{"compound": "amorphous W₅₂B₁₇Se₃₁ (at.%)", "method": "ML-r²SCAN", "remark": "a learned potential made the glass", "total dielectric constant (electronic + ionic)": 16.6}
{"compound": "interface between TiBe and ZrO₂, with 7 O/nm² at the interface", "method": "ML-r²SCAN", "remark": "a learned potential made the glass; this method failed a lab check", "effective work function [eV]": 3.76}
{"compound": "Pt₄Sn₅", "space_group": "P4̄c2", "method": "ML-HSE", "estimated band gap [eV]": 0.00}
{"compound": "Ag₂CdSnSe₃S", "space_group": "Cm", "system": "Br substituting for Se (Br_{Se})", "method": "ML-DD-RSH-CAM", "remark": "further charges may be stable", "(+/0) thermodynamic transition level above the valence band edge [eV]": 1.09}
{"compound": "(1 0 0) Mg₅Pd₁₀Si₁₆ surface", "space_group": "F4̄3m", "method": "ML-r²SCAN", "WF [eV]": 4.50}
{"compound": "Y6TlS4", "space_group": "Cmcm", "method": "ML-r²SCAN", "formation energy per atom [eV/atom]": -1.79}
{"compound": "S₂O₅", "space_group": "P2₁/c", "system": "neutral O vacancy defect (Vac_{O}), O-rich", "method": "ML-r2SCAN+rVV10", "formation energy [eV]": 1.38}
{"compound": "Cd₂SeTe(001) contacted by MoIr₃", "method": "ML-r2SCAN with HSE06 band edges", "remark": "this method failed a lab check", "n-SBH [eV]": 0.19}